ML-HSE predicts that the (10-1) face of calcium scandium copper telluride CaScCuTe<sub>3</sub> (P2<sub>1</sub>/m, no. 11) (from the bulk band edges) has an ionization energy of 3.98 eV.
ML-HSE gives the (001) face of indium tin telluride In<sub>2</sub>Sn<sub>3</sub>Te<sub>7</sub> (P2<sub>1</sub>/m, no. 11) (from the bulk band edges) an ionization energy of 5.01 eV.